Estimates for ideal, clean interfaces

Pmc21 InGaN2(100) [wurtzite (11-20)] on Pm-3m KMgH3(110)
functional: ML-estimated r2SCAN+rVV10
work of separation: 1.38 J/m2

TiPtGe(100) on top of BiOBr(001)
functional: ML-estimated r2SCAN+rVV10
work of separation: 0.52 J/m2

I4/mmm ZrAl3(001) on Fd-3m HfMo2(100)
functional: ML-estimated r2SCAN+rVV10
work of separation: 3.89 J/m2

V6Si5(011) on top of Ba2ZnSb2(011)
functional: ML-estimated r2SCAN+rVV10
remark: this method failed a lab check: work of separation
work of separation: 1.65 J/m2

Cr3Si(100) on top of Sb(0001)
functional: ML-estimated r2SCAN+rVV10
work of separation: 2.04 J/m2

P42/nmc ZrO2(101) on I-42d CuAlS2(110)
functional: ML-estimated r2SCAN+rVV10
work of separation: 1.15 J/m2

Cu3Au(111) on ZrSiO4(101) (zircon structure)
functional: ML-estimated r2SCAN+rVV10
remark: this method failed a lab check: a work of adhesion's change between two substrates
work of separation: 1.05 J/m2

Os(0001) on BN(110) (zinc blende structure)
functional: ML-estimated r2SCAN+rVV10
remark: this method failed its lab check
work of separation: 2.35 J/m2

P4/mbm RbAlF4(100) on I41/amd CaCrO4(110)
functional: ML-estimated r2SCAN+rVV10
work of separation: 0.55 J/m2

BaF2(110) on top of KPrS2(10-14)
functional: ML-estimated r2SCAN+rVV10
work of separation: 0.63 J/m2

Pd(001)/PdSi(011)
functional: ML-estimated r2SCAN+rVV10
remark: this method has passed no lab check, and failed one on pairs that react
work of separation: 3.9 J/m2

YRh2(110) on top of ZrSi2(010)
functional: ML-estimated r2SCAN+rVV10
work of separation: 4.55 J/m2

LaOF(001) on top of HgCdTe2(001) [zincblende (100)]
functional: ML-estimated r2SCAN+rVV10
work of separation: 0.31 J/m2

tetragonal MoO2(100) on top of LaBi(100)
functional: ML-estimated r2SCAN+rVV10
work of separation: 1.26 J/m2

Ca(100) on top of Co2Al9(001)
functional: ML-estimated r2SCAN+rVV10
work of separation: 1.92 J/m2

Al(100) on top of LuMg(111)
functional: ML-estimated r2SCAN+rVV10
work of separation: 2.15 J/m2

Pm-3m VIr3(110) on Pm-3n Nb3Te(110)
functional: ML-estimated r2SCAN+rVV10
work of separation: 6.24 J/m2

Li(110) on Sr-ended SrZrO3(010) (orthorhombic perovskite structure)
functional: ML-estimated r2SCAN+rVV10
remark: this method failed a lab check: a work of adhesion's change between two substrates
work of separation: 0.92 J/m2

Zr(0001) on top of cubic CdSe(111)A
functional: ML-estimated r2SCAN+rVV10
remark: this method failed a lab check: work of separation
work of separation: 2.57 J/m2

cubic CdSe(110) on top of ZnCr2O4(100)
functional: ML-estimated r2SCAN+rVV10
work of separation: 1.06 J/m2

P63/mmc Cd(0001) on I-4 Ni3P(100)
functional: ML-estimated r2SCAN+rVV10
work of separation: 1.94 J/m2

HfTe2(0001) on top of NbRh3(111)
functional: ML-estimated r2SCAN+rVV10
work of separation: 1.52 J/m2

P4/mmm TiAl(101) on Cmcm YSi(001)
functional: ML-estimated r2SCAN+rVV10
work of separation: 2.25 J/m2

NbO(100) on top of IrSi(101)
functional: ML-estimated r2SCAN+rVV10
work of separation: 3.73 J/m2